# Neural-network predictions for materials that may not exist

glassy (La2O3)0.65(Nb2O5)0.35
functional: ML-r2SCAN+rVV10
remark: a learned potential made the glass
formation energy: -3.48 eV/atom

glassy Zr28Sb16S56 (at.%)
functional: ML-r2SCAN+rVV10
remark: a learned potential made the glass
formation energy: -1.07 eV/atom